## La2CuGeN(0 1 0) surface in P21/m
ML-r²SCAN results
vacuum work function: 2.8 eV

## In0.1875Ga0.8125Sb/Al0.9375Ga0.0625Sb on InAs(001)
ML-HSE06 + spin-orbit coupling results
remark: this method failed a lab check
valence-band offset (In0.1875Ga0.8125Sb minus Al0.9375Ga0.0625Sb): 0.5 eV

## Tl2SrUS4(0 1 1) surface in P2/m
ML-r²SCAN results
IP: 4.0 eV

## bcc Nb(110) on top of mullite-type Bi2Al4O9(100)
ML-r2SCAN+rVV10 with HSE06 band edges results
remark: this method failed a lab check
electron injection barrier: 0.7 eV

## I3Br in P-1, (010) surface
ML-r2SCAN+rVV10 results
γ_surf: 0.1 J/m²

## CuBi(10-11) surface in P63/mmc
ML-r²SCAN results
energy of hydrogen adsorption with the regularized-restored SCAN (r²SCAN) functional: 0.3 eV

## ordered Zr0.5Ti0.5Zn2 in F-43m
ML-r²SCAN results
shear modulus: 73 GPa

## crystalline HfNb on amorphous ZrO2 with 4.5 O/nm² between them
ML-r²SCAN results
remark: a learned potential made the glass; this method failed a lab check
EWF: 3.6 eV